Machine-learning estimates for known or invented materials (not calculations).

We ran ML-r2SCAN with HSE06 band edges on a potassium vacancy in KLuBeS3 (space group Cmcm, No. 63) (remark: further charges may be stable) and found that its (0/-) level relative to the valence band maximum is 0.45 eV.
When V2CoRhIr2Al2 (space group P-4m2, No. 115) is calculated with ML-r²SCAN, the Drude plasma energy ħΩ_p is 2.63 eV.
We ran ML-r2SCAN+rVV10 with HSE06 band edges on the La2SiO5(100) (X1 oxyorthosilicate structure)–Pt(001) interface and found that its φ_Bn is 3.54 eV.
We ran ML-r²SCAN on Sr3Se2S (space group Cc) and found that its modulus of rigidity is 17.0 GPa.